Machine-learning estimates, not calculations

We ran surrogate HSE06 on a nearest-neighbor As(O)–Mo(Al) pair in sapphire (Al₂O₃) and found that its binding energy (positive if they attract) (As_O(0) + Mo_Al(+1) → As_O–Mo_Al(+1)) is 1.68 eV.

We ran estimated HSE06 on a nearest-neighbor Hf(Zr)–Se(O) pair in m-ZrO₂ and found that its binding energy (positive if they attract) (between neutral defects) is -0.01 eV.

We ran estimated HSE06 on a nearest-neighbor Fᵢ–Mnᵢ pair in 3C-SiC (F4̄3m, No. 216) and found that its binding energy (positive if they attract) (Fermi level at the valence band's top) is 0.29 eV.

We ran ML-HSE06 on a nearest-neighbor Cu(Ti)–Coᵢ pair in tetragonal SrTiO₃ (I4/mcm, No. 140) and found that its binding energy (positive if they attract) (Cu_Ti(-3) + Co_i(0) → Cu_Ti–Co_i(-3)) is 0.57 eV.

When a nearest-neighbor Fe(Zn)–Sc(Zn) pair in ZnTe is calculated with estimated HSE06, the binding energy (positive if they attract) (Fermi level at mid-gap) is 0.15 eV.

We ran ML-HSE06 on interstitial C next to interstitial K in α-quartz SiO2 (P3221) and found that its binding energy (positive if they attract) (C_i(-2) + K_i(+1) → C_i–K_i(-1)) is 3.6 eV.

When a nearest-neighbor Ag(Ga)–Ta(In) pair in InGaZnO₄ (P2/m, No. 10) (long-range-ordered alloy) is calculated with estimated HSE06, the binding energy (positive if they attract) (Fermi level at the valence band's top) is -0.22 eV.

We ran ML-predicted HSE06 on a nearest-neighbor Clᵢ–Fᵢ pair in GaN and found that its binding energy (positive if they attract) (Cl_i(+1) + F_i(+1) → Cl_i–F_i(+2)) is 0.53 eV.

When interstitial As next to interstitial Li in zinc-blende GaAs (F-43m) is calculated with surrogate HSE06, the binding energy (positive if they attract) (As_i(0) + Li_i(+1) → As_i–Li_i(+1)) is 0.32 eV.

When Al on C's site next to interstitial Fe in C (Fd-3m) is calculated with ML-HSE06, the binding energy (positive if they attract) (Al_C(0) + Fe_i(+1) → Al_C–Fe_i(+1)) is 2.91 eV.

We ran estimated HSE06 on a nearest-neighbor Cu(Sc)–Liᵢ pair in cubic Sc₂O₃ and found that its binding energy (positive if they attract) (between neutral defects) is 4.88 eV.

We ran ML-HSE06 on a nearest-neighbor Br(N)–Hᵢ pair in hexagonal BN and found that its binding energy (positive if they attract) (between neutral defects) is 2.99 eV.

When interstitial Li next to interstitial Na in HfO2 (Pca21) is calculated with ML-predicted HSE06, the binding energy (positive if they attract) (Li_i(+1) + Na_i(+1) → Li_i–Na_i(+2)) is -0.03 eV.

When Na on Al's site next to a vacancy of Al in wurtzite AlN (P63mc) is calculated with ML-HSE06, the binding energy (positive if they attract) (Na_Al(0) + v_Al(+1) → Na_Al–v_Al(+1)) is 2.23 eV.

We ran ML-estimated HSE06 on a nearest-neighbor Al(Zr)–Re(Hf) pair in HfZrO₄ (Pc, No. 7) (long-range-ordered alloy) and found that its binding energy (positive if they attract) (between neutral defects) is 3 eV.

When a nearest-neighbor Zn(Si)–Niᵢ pair in hafnon (HfSiO₄) is calculated with ML-HSE06, the binding energy (positive if they attract) (Zn_Si(0) + Ni_i(+3) → Zn_Si–Ni_i(+3)) is 1.43 eV.

When a nearest-neighbor Ge(Cu)–La(Cu) pair in cuprite (Cu₂O) is calculated with ML-HSE06, the binding energy (positive if they attract) (Ge_Cu(+1) + La_Cu(0) → Ge_Cu–La_Cu(+1)) is 0.73 eV.

We ran estimated HSE06 on a nearest-neighbor C(N)–Sn(Si) pair in beta-Si₃N₄ (P6₃/m, No. 176) and found that its binding energy (positive if they attract) (C_N(-1) + Sn_Si(-2) → C_N–Sn_Si(-3)) is -1.09 eV.

When Hf on Y's site next to Sc on Y's site in cubic Y2O3 (Ia-3) is calculated with ML-HSE06, the binding energy (positive if they attract) (between neutral defects) is 0.19 eV.

We ran ML-predicted HSE06 on a nearest-neighbor Va(O)–Feᵢ pair in α-quartz GeO₂ and found that its binding energy (positive if they attract) (Fermi level at mid-gap) is 0.59 eV.

When a nearest-neighbor S(Si)–Liᵢ pair in zinc-blende SiGe (long-range-ordered alloy) is calculated with ML-estimated HSE06, the binding energy (positive if they attract) (Fermi level at the valence band's top) is -0.61 eV.

We ran ML-HSE06 on a nearest-neighbor S(W)–Ti(W) pair in 2H-WS₂ and found that its binding energy (positive if they attract) (S_W(0) + Ti_W(0) → S_W–Ti_W(0)) is 0.39 eV.

We ran estimated HSE06 on a nearest-neighbor Ge(Zn)–Va(Zn) pair in ZnO and found that its binding energy (positive if they attract) (between neutral defects) is 5.2 eV.

We ran estimated HSE06 on a nearest-neighbor Br(O)–Ti(Mg) pair in MgO and found that its binding energy (positive if they attract) (Br_O(+1) + Ti_Mg(0) → Br_O–Ti_Mg(+1)) is 0.54 eV.

We ran ML-estimated HSE06 on Na on Ga's site next to interstitial O in β-Ga2O3 (C2/m) and found that its binding energy (positive if they attract) (Na_Ga(+1) + O_i(+1) → Na_Ga–O_i(+2)) is 1.57 eV.

We ran surrogate HSE06 on a nearest-neighbor Cuᵢ–Liᵢ pair in anatase TiO₂ (I4₁/amd, No. 141) and found that its binding energy (positive if they attract) (between neutral defects) is 0.04 eV.

We ran surrogate HSE06 on a nearest-neighbor N(S)–Crᵢ pair in 2H-MoS₂ (P6₃/mmc, No. 194) and found that its binding energy (positive if they attract) (N_S(-1) + Cr_i(+2) → N_S–Cr_i(+1)) is 1.49 eV.

We ran ML-HSE06 on a nearest-neighbor N(O)–Ta(Zr) pair in zircon-type ZrSiO₄ and found that its binding energy (positive if they attract) (N_O(+1) + Ta_Zr(+1) → N_O–Ta_Zr(+2)) is -0.17 eV.

We ran estimated HSE06 on a nearest-neighbor Mg(B)–Niᵢ pair in cubic BAs and found that its binding energy (positive if they attract) (Fermi level at the valence band's top) is 0.52 eV.

When a nearest-neighbor Sr(Zn)–Va(Se) pair in ZnSe is calculated with ML-HSE06, the binding energy (positive if they attract) (Sr_Zn(0) + v_Se(0) → Sr_Zn–v_Se(0)) is 0.77 eV.

We ran ML-HSE06 on a nearest-neighbor B(Al)–Sr(La) pair in rhombohedral perovskite LaAlO₃ and found that its binding energy (positive if they attract) (Fermi level at the valence band's top) is 0.42 eV.

We ran estimated HSE06 on the manganese interstitial adjacent to the vanadium interstitial in Si and found that its binding energy (positive if they attract) (Mn_i(+1) + vanadium_i(+1) → Mn_i–vanadium_i(+2)) is 0.64 eV.